Estimates for ideal, clean interfaces

tetragonal FeNi(101)/cubic PbS(111)
functional: ML-predicted r2SCAN+rVV10
remark: this method failed a lab check: work of separation
work of separation: 0.7 J/m²

Y(0001) on a B-terminated Mo2B(001) substrate
functional: ML-predicted r2SCAN+rVV10
remark: this method has passed no lab check, and failed one on pairs that react
work of separation: 3.55 J/m²

Fd-3m MgAl2O4(100) on Fm-3m MgSe(100)
functional: ML-predicted r2SCAN+rVV10
work of separation: 1.66 J/m²

Pm-3m LuMg(100) on Pm-3m SrTl(110)
functional: ML-predicted r2SCAN+rVV10
work of separation: 1.7 J/m²

Fm-3m Pt(110) on Ia-3 AgSbF6(110)
functional: ML-predicted r2SCAN+rVV10
remark: this method failed a lab check: work of separation
work of separation: 0.96 J/m²

CsCl-type NdZn(110)/tetragonal Ba2HfS4(110)
functional: ML-predicted r2SCAN+rVV10
remark: this method failed a lab check: work of separation
work of separation: 1.23 J/m²

cubic Ir(100)/cubic Cu3Au(111)
functional: ML-predicted r2SCAN+rVV10
work of separation: 4.11 J/m²

Fm-3m LaTe(100) on Im-3m Ta(100)
functional: ML-predicted r2SCAN+rVV10
work of separation: 2.12 J/m²

CuAu(101) on a ZnO(10−10) substrate
functional: ML-predicted r2SCAN+rVV10
remark: this method failed a lab check: a work of adhesion's change between two substrates
work of separation: 1.38 J/m²

fcc Rh(111)/cubic Ge(100)
functional: ML-predicted r2SCAN+rVV10
remark: this method failed a lab check: work of separation
work of separation: 3.02 J/m²

fcc Co(111)/pyrite-type PdSb2(111)
functional: ML-predicted r2SCAN+rVV10
work of separation: 2.5 J/m²

bcc W(111)/rhombohedral As(0001)
functional: ML-predicted r2SCAN+rVV10
work of separation: 2.82 J/m²

Pm-3n V3Si(100) on Pnma TiB(001)
functional: ML-predicted r2SCAN+rVV10
work of separation: 4.2 J/m²

hexagonal MgB2(10-10)/trigonal CaMg2N2(10-11)
functional: ML-predicted r2SCAN+rVV10
remark: this method failed a lab check: work of separation
work of separation: 3.15 J/m²

cubic CaSe(100)/tetragonal Cu2CdGeSe4(001)
functional: ML-predicted r2SCAN+rVV10
work of separation: 0.63 J/m²

Im-3m Cr(100) on Fm-3m BaSe(100)
functional: ML-predicted r2SCAN+rVV10
remark: this method failed a lab check: work of separation
work of separation: 0.76 J/m²